Output of a DFT surrogate for materials that may not exist (not simulated directly).

ZnFeIr4Ga2 in P4/mmm; ML-r2SCAN; volume-specific absorption cross-section σ_abs/V of a small sphere in H₂O (400–700 nm): 10.3 μm²/μm³
Rh2PdGa8 in P-1; ML-r2SCAN; interband ε2 at 3 eV: 16.5
GaN/In0.0625Al0.0625Ga0.875N heterojunction (substrate: ZnO(10−10)); ML-HSE06 + SOC; predicted band gap of GaN: 3.03 eV
KBaTaO4 in I4mm; ML-r2SCAN shifted to the HSE06 gap; refractive index along the c axis at 589 nm: 2.00